Predictions of a model fitted to DFT for real and hypothetical materials

ML-r2SCAN+rVV10 predicts that orthorhombic ordered Sr1.5Ca0.5Sb (Immm, orthorhombic) has a formation enthalpy of -1.05 eV per atom.

ML-r2SCAN meta-GGA predicts that orthorhombic NbRuLa (Pmma, orthorhombic) has a formation enthalpy of -0.22 eV per atom.

ML-r2SCAN meta-GGA gives Nb6RbAs2 (P-62m) a formation enthalpy of -0.21 eV per atom.

ML-r2SCAN meta-GGA gives cubic Na7O2(PO4) (P213, cubic) a formation enthalpy of -1.89 eV per atom.

ML-r2SCAN meta-GGA predicts that Zr2AlSi3 (Amm2) has a formation enthalpy of -0.66 eV per atom.

ML-r2SCAN meta-GGA predicts that Y4Au3Sn (Pmm2) has a formation enthalpy of -0.91 eV per atom.

ML-r2SCAN meta-GGA predicts that tetragonal TaGa4Sn7C16O2 (P4/mmm, tetragonal) has a formation enthalpy of -0.01 eV per atom.

ML-r2SCAN+rVV10 gives rhombohedral Cs2InBi3 (R3m, rhombohedral) a formation enthalpy of -0.37 eV per atom.

ML-r2SCAN+rVV10 predicts that orthorhombic ordered Rb0.5K0.5CuCl2 (I222, orthorhombic) has a formation enthalpy of -1.43 eV per atom.

ML-r2SCAN meta-GGA gives Te2Ge5 (P212121) a formation enthalpy of 0.03 eV per atom.

ML-r2SCAN+rVV10 gives monoclinic Ru3Sb4 (C2/m, monoclinic) a formation enthalpy of -0.14 eV per atom.

ML-r2SCAN meta-GGA gives Co2Pd2Be3Al (P-4m2) a formation enthalpy of -0.45 eV per atom.